Surrogate-model predictions

Compound  Functional  Remark  Result
RbErO2 (0001) [R-3m] with a Ti5Si4 (100) [P41212] overlayer  ML-estimated r2SCAN+rVV10  this method failed a lab check: work of separation  ideal work of separation (W_sep) 0.44 J m⁻²
Fm-3m LaMg3(111) on Fm-3m Rh2P(100)  ML-estimated r2SCAN+rVV10  -  ideal work of separation (W_sep) 3.79 J m⁻²
Cmcm ZrSi2(001) on Pm-3m BaSnO3(100)  ML-estimated r2SCAN+rVV10  this method failed a lab check: work of separation  ideal work of separation (W_sep) 1.89 J m⁻²
AlInP2 (001) [P-4m2] [zincblende (100)] with a ZrSiS (001) [P4/nmm] overlayer  ML-estimated r2SCAN+rVV10  this method failed a lab check: work of separation  ideal work of separation (W_sep) 0.39 J m⁻²
Mo3B2 (100) [P4/mbm] with a Be (0001) [P63/mmc] overlayer  ML-estimated r2SCAN+rVV10  -  ideal work of separation (W_sep) 4.04 J m⁻²
Pb3O4 (100) [Pbam] with an Al (111) [Fm-3m] overlayer  ML-estimated r2SCAN+rVV10  this method failed a lab check: work of separation  ideal work of separation (W_sep) 3.17 J m⁻²
HfB2 (10-11) [P6/mmm] with a WC (10-10) [P-6m2] overlayer  ML-estimated r2SCAN+rVV10  -  ideal work of separation (W_sep) 4.33 J m⁻²
Ca2PI (0001) [R-3m] with an YSi (010) [Cmcm] overlayer  ML-estimated r2SCAN+rVV10  this method failed a lab check: work of separation  ideal work of separation (W_sep) 0.51 J m⁻²
CoSi2 (111)–Ir (111) interface  ML-estimated r2SCAN+rVV10  this method has passed no lab check, and failed one on pairs that react  separation work 4.43 J m⁻²
ZrO2 (100) [P42/nmc] with a GdTaO4 (001) [P2/c] overlayer  ML-estimated r2SCAN+rVV10  -  ideal work of separation (W_sep) 1.63 J m⁻²
LaRh (010) [Cmcm] with a LaCuO3 (01-12) [R-3c] overlayer  ML-estimated r2SCAN+rVV10  -  ideal work of separation (W_sep) 4.98 J m⁻²
SiC2N4 (111) [Pn-3m] with a ZrB12 (111) [Fm-3m] overlayer  ML-estimated r2SCAN+rVV10  this method failed a lab check: work of separation  ideal work of separation (W_sep) 1.36 J m⁻²
SnF4 (001) [I4/mmm] with a ScRh3 (110) [Pm-3m] overlayer  ML-estimated r2SCAN+rVV10  this method failed a lab check: work of separation  ideal work of separation (W_sep) 2.13 J m⁻²
CaWO4 (001)–Pt (001) interface  ML-estimated r2SCAN+rVV10  this method failed a lab check: a work of adhesion's change between two substrates  separation work 0.76 J m⁻²
YSi (111)–Sr (111) interface  ML-estimated r2SCAN+rVV10  this method has passed no lab check, and failed one on pairs that react  separation work 1.16 J m⁻²
Ti (0001) [P63/mmc] with a Ru2Si (001) [Pnma] overlayer  ML-estimated r2SCAN+rVV10  -  ideal work of separation (W_sep) 5.36 J m⁻²
GaP (100) [F-43m] with a ScB2 (11-20) [P6/mmm] overlayer  ML-estimated r2SCAN+rVV10  this method failed a lab check: work of separation  ideal work of separation (W_sep) 2.59 J m⁻²
Cu3Au(111) on SnO(001) (litharge structure)  ML-estimated r2SCAN+rVV10  this method failed a lab check: a work of adhesion's change between two substrates  separation work 1.21 J m⁻²
I41/a SrWO4(001) on P4/nmm SrTiN2(001)  ML-estimated r2SCAN+rVV10  -  ideal work of separation (W_sep) 0.84 J m⁻²
Pm-3m SrTl(100) on Pm-3n Cr3Si(100)  ML-estimated r2SCAN+rVV10  -  ideal work of separation (W_sep) 2.15 J m⁻²
Pd7Se2 (001) [P21/c] with a Pd (110) [Fm-3m] overlayer  ML-estimated r2SCAN+rVV10  -  ideal work of separation (W_sep) 2.95 J m⁻²
ZrPtGe (100) [Pnma] with an Al (100) [Fm-3m] overlayer  ML-estimated r2SCAN+rVV10  -  ideal work of separation (W_sep) 3.2 J m⁻²
YBO3 (100) [Cmcm] with a Co (111) [Fm-3m] overlayer  ML-estimated r2SCAN+rVV10  this method failed a lab check: work of separation  ideal work of separation (W_sep) 1.23 J m⁻²
CoPt (101) [P4/mmm] with a Ti2C (111) [Fd-3m] overlayer  ML-estimated r2SCAN+rVV10  -  ideal work of separation (W_sep) 5.2 J m⁻²